Predictions of a model fitted to DFT for known or invented materials

monolayer PdS2 on Bi(01-12) was studied in ML-r2SCAN+rVV10, where its unrelaxed work of separation W$_{sep}$ equals 0.37 J/m².
Within ML-r2SCAN+rVV10, ML MoS$_2$/TiS$_2$ is found to have an unrelaxed work of separation W$_{sep}$ of 0.28 J/m².
ML PdS$_2$/TiN(100) was studied in ML-r2SCAN+rVV10, where its unrelaxed work of separation W$_{sep}$ equals 1.14 J/m².
Within ML-r2SCAN+rVV10, ML PbI$_2$/Tl(0001) is found to have an unrelaxed work of separation W$_{sep}$ of 0.27 J/m².
Within ML-r2SCAN+rVV10, ML h-BN/In(101) is found to have an unrelaxed work of separation W$_{sep}$ of 0.30 J/m².
Within ML-r2SCAN+rVV10, monolayer PdSe2 on Ag(110) is found to have an unrelaxed work of separation W$_{sep}$ of 1.00 J/m².
ML PdSe$_2$/NbC(100) was studied in ML-r2SCAN+rVV10, where its unrelaxed work of separation W$_{sep}$ equals 1.24 J/m².
ML GaSe/As(0001) was studied in ML-r2SCAN+rVV10, where its unrelaxed work of separation W$_{sep}$ equals 0.24 J/m².
Within ML-r2SCAN+rVV10, ML ZrS$_3$/Pt(111) is found to have an unrelaxed work of separation W$_{sep}$ of 1.41 J/m².
Within ML-r2SCAN+rVV10, ML PtTe$_2$/Pb(100) is found to have an unrelaxed work of separation W$_{sep}$ of 0.49 J/m².
Within ML-r2SCAN+rVV10, ML ZrNCl/Sn(101) is found to have an unrelaxed work of separation W$_{sep}$ of 0.26 J/m².
Within ML-r2SCAN+rVV10, ML MoSi$_2$N$_4$/NiSi$_2$(110) is found to have an unrelaxed work of separation W$_{sep}$ of 0.34 J/m².